WN (10-10) on a Ge (111) substrate, lattice match 3 | ML-r²SCAN+rVV10 with HSE06 band edges (remark: this method failed a lab check) | n-type SBH: 0.66 eV
Ta (100) on a Ba2BiSbO6 (11-20) substrate | ML-r²SCAN+rVV10 with HSE06 band edges (remark: this method failed a lab check) | n-type SBH: 0.71 eV
Cr5B3 (001) on a Sb2Se3 (100) substrate | ML-r²SCAN+rVV10 with HSE06 band edges (remark: this method failed a lab check) | n-type SBH: 0.66 eV
Hf2S (0001) on a SiO2 (001) (P41212) substrate | ML-r²SCAN+rVV10 with HSE06 band edges (remark: this method failed a lab check) | n-type SBH: 2.61 eV
RuO2 (100) on a SnS (100) substrate | ML-r²SCAN+rVV10 with HSE06 band edges (remark: this method failed a lab check) | n-type SBH: 0.93 eV
Pbcn Mo2C(111) on Fddd Sc2S3(001) | ML-r²SCAN+rVV10 with HSE06 band edges (remark: this method failed a lab check) | n-type SBH: 0.23 eV
AuZn (100) on a hexagonal MoTe2 (0001) substrate | ML-r²SCAN+rVV10 with HSE06 band edges (remark: this method failed a lab check) | n-type SBH: 0.33 eV
Hf2Ge (211) on a cubic ZnS (100) substrate, lattice match 2 | ML-r²SCAN+rVV10 with HSE06 band edges (remark: this method failed a lab check) | n-type SBH: 1.53 eV